Machine-learning estimates, not calculations

| Compound | Theory | Remark | Work of separation [J/m²] |
|---|---|---|---|
| interface between Li(110) and Sn-terminated CaSnO3(010) | surrogate r2SCAN+rVV10 | this method failed a lab check: a work of adhesion's change between two substrates | 3.1 |
| L12 ScRh3(100) on top of tetragonal ZnGa2Te4(100) | surrogate r2SCAN+rVV10 | this method failed a lab check: work of separation | 2.6 |
| orthorhombic RuB2(001) on top of tetragonal BaWO4(001) | surrogate r2SCAN+rVV10 | this method failed a lab check: work of separation | 0.9 |
| orthorhombic CaAg(001) on top of orthorhombic AlInN2(100) [wurtzite (11-20)] | surrogate r2SCAN+rVV10 | this method failed a lab check: work of separation | 2 |
| P4/nmm InBi(001) on Aea2 Si2CN4(100) | surrogate r2SCAN+rVV10 | this method failed a lab check: work of separation | 0.5 |
| I4/mcm Ta2B(001) on Fm-3m LiH(100) | surrogate r2SCAN+rVV10 | this method failed a lab check: work of separation | 1.6 |
| interface between W(110) and TaC(110) | surrogate r2SCAN+rVV10 | this method has passed no lab check, and failed one on pairs that react | 5.4 |
| P6/mmm BaAg5(11-21) on Fm-3m Pb(100) | surrogate r2SCAN+rVV10 | - | 1.2 |
| tetragonal NbAs(001) on top of cubic YB12(100) | surrogate r2SCAN+rVV10 | - | 4.6 |
| rock-salt PaN(111) on top of rock-salt ThSe(100) | surrogate r2SCAN+rVV10 | - | 1.9 |
| interface between V(110) and Sn-terminated CaSnO3(010) | surrogate r2SCAN+rVV10 | this method failed a lab check: a work of adhesion's change between two substrates | 4.7 |
| hexagonal VP(10-10) on top of α-Ti3SiC2(10-12) | surrogate r2SCAN+rVV10 | - | 3 |
| cubic AgCl(100) on top of cubic ZnGa2O4(100) | surrogate r2SCAN+rVV10 | - | 0.7 |
| TaN(10-10) [P-6m2] on top of tetragonal Ti5Si4(001) | surrogate r2SCAN+rVV10 | - | 3 |
| orthorhombic Ti3B4(001) on top of orthorhombic PtGe(001) | surrogate r2SCAN+rVV10 | - | 3.5 |
| hexagonal TaB2(10-11) on top of tetragonal Sn(110) | surrogate r2SCAN+rVV10 | - | 1.5 |
| vacancy-ordered double perovskite Cs2ZrCl6(111) on top of α-ThSiO4(100) | surrogate r2SCAN+rVV10 | - | 0.6 |
| cubic TiW(100) [bcc (100)] on top of rhombohedral RbLuO2(0001) | surrogate r2SCAN+rVV10 | this method failed a lab check: work of separation | 0.4 |
| tetragonal PdHg(101) on top of tetragonal CuAl2(101) | surrogate r2SCAN+rVV10 | - | 2.6 |
| interface between Ca(111) and α-cristobalite-structured SiO2(111) | surrogate r2SCAN+rVV10 | this method failed a lab check: a work of adhesion's change between two substrates | 1.8 |
| Pm-3m PrHg(100) on R-3m Ca2AsI(10-11) | surrogate r2SCAN+rVV10 | this method failed a lab check: work of separation | 1.1 |
| P63/mmc C(0001) on R-3c AlF3(0001) | surrogate r2SCAN+rVV10 | this method failed a lab check: work of separation | 0.2 |
| P63/mmc TlInS2(10-10) on R-3m Bi2Te2Se(0001) | surrogate r2SCAN+rVV10 | - | 0.2 |
| fluorite-type NiSi2(110) on top of tetragonal WO3(001) | surrogate r2SCAN+rVV10 | this method failed a lab check: work of separation | 1 |
| tetragonal CuAl2(211) on top of rhombohedral RbLaS2(10-14) | surrogate r2SCAN+rVV10 | this method failed a lab check: work of separation | 0.8 |
| hexagonal HfB2(10-11) on top of orthorhombic BaCeO3(001) | surrogate r2SCAN+rVV10 | this method failed a lab check: work of separation | 2.1 |
| Pnma Ir2Si(010) on P4/mmm FePt(100) | surrogate r2SCAN+rVV10 | - | 4.5 |
| Pm-3m Sc3InN(100) on Pnma NiSi(001) | surrogate r2SCAN+rVV10 | - | 2.9 |
| cubic HfC(100) on top of trigonal HfSe2(0001) | surrogate r2SCAN+rVV10 | this method failed a lab check: work of separation | 0.7 |
| Im-3m Nb(110) on Pnnm In4Te3(010) | surrogate r2SCAN+rVV10 | this method failed a lab check: work of separation | 1.2 |
| rutile IrO2(110) on top of orthorhombic CaCl2(100) | surrogate r2SCAN+rVV10 | this method failed a lab check: work of separation | 1.5 |
| monoclinic Li3TaO4(001) on top of cubic LiBr(100) | surrogate r2SCAN+rVV10 | - | 0.4 |